According to ML-HSE06, Zn4(Ge2O4)(PO4)2·2H2O (space group P21/c) has a predicted bandgap of 5.16 eV. According to ML-r2SCAN+rVV10 with HSE06 band edges, tetragonal FePd(001)/orthorhombic ZnSb(010) (remark: this method failed a lab check) has an electron injection barrier of 0.53 eV. According to ML-r2SCAN+rVV10, orthorhombic BaSiTeO6 (space group Fmm2) has a predicted bandgap of 3.67 eV. According to ML-r2SCAN+rVV10 with HSE06 band edges, a Th vacancy in cubic ThFe4Sb12 (space group Im-3) (growth conditions giving the lowest defect formation energy) (remark: further charges may be stable) has a formation energy with the Fermi level at midgap of 1.18 eV. According to ML-r2SCAN, monoclinic K2Br3 (space group C2/m) (remark: without LO-TO splitting) has a highest-frequency Γ mode without LO–TO splitting of 174 cm^-1. At the ML-r2SCAN+rVV10 with HSE06 band edges level, F-43m ZnSe(110) on I41/a BaMoO4(001) shows a valence band step from BaMoO4 to ZnSe of 2.94 eV. At the ML-r2SCAN level, monoclinic SrZnSn2Sb3P (space group Cc) shows an effective mass of electrons of 0.188 mₑ. According to ML-r2SCAN, hexagonal La3CoPd2Sn3 (space group P-62m) has an E_f of -0.81 eV/atom. At the ML-r2SCAN+rVV10 level, triclinic Sr3CaAsCl5 (space group P-1) shows an effective mass of electrons of 0.60 mₑ. According to ML-r2SCAN, a neutral O vacancy in Sr6SnO8 (space group Fm-3m) (O-rich) has a defect formation energy of 5.05 eV. At the ML-HSE06 level, a (110)-oriented cubic SrZn3O4 surface (space group Pm-3n) (from the bulk band edges) shows an E_vac − E_VBM of 6.04 eV. According to ML-r2SCAN+rVV10, cubic SrS(100)/trigonal GeO2(10-10) (remark: this method failed a lab check) has a work of separation of 1.37 J m⁻². According to ML-r2SCAN+U, tetragonal La2AlMoO6 (space group I4/mmm) has a hole effective mass of 3.22 mₑ. At the ML-r2SCAN, quasi-harmonic to first order level, orthorhombic CaCo2CP (space group Cmcm) shows a mean linear thermal expansion coefficient at 300 K from r2SCAN of 9.3 10⁻⁶/K. At the ML-r2SCAN level, a-SiO2/(La,Mo)O_x/a-HfO2 (La:Mo = 50:50 in the interlayer) (remark: a learned potential made the glass; this method failed a lab check; the HfO2 is largely crystalline) shows a threshold voltage shift of -0.442 V. At the ML-r2SCAN level, tetragonal Y2RhZn4Ge2 (space group I4/mmm) shows an intrinsic resistivity at 300 K of 32.7 uOhm cm. At the ML-r2SCAN level, PdTe2/4H-SiC(0001) shows an interfacial energy of 1.19 J m⁻². According to ML-r2SCAN, cubic Mg7In5 (space group P-43m) has a G of 14.4 GPa. At the ML-r2SCAN+rVV10 with HSE06 band edges level, the tetragonal LaOF(100)/tetragonal GeO2(110) heterointerface shows a valence band step from GeO2 to LaOF of 1.33 eV. According to ML-r2SCAN, a (023)-oriented orthorhombic Mg3Zr4Ti2O15 surface (space group Cmcm) has a *NH2 adsorption energy ΔE from r2SCAN of 0.77 eV. At the ML-r2SCAN level, tetragonal Cu5ZnAl2 (space group I41/amd) shows a predicted bandgap of 0.00 eV. At the ML-r2SCAN+rVV10 level, C11H9CdN7O4 (space group P-1) shows a hole effective mass of 9.4 mₑ. At the ML-HSE06+SOC level, the In0.625Al0.375As0.5P0.5/In0.4375Al0.1875Ga0.375As interface, (110) orientation, at the in-plane lattice constant of InP (remark: this method failed a lab check) shows a conduction band step from In0.625Al0.375As0.5P0.5 to In0.4375Al0.1875Ga0.375As of -0.32 eV. According to ML-r2SCAN, AgZn/AlN(0001) has an interfacial energy of 1.78 J m⁻².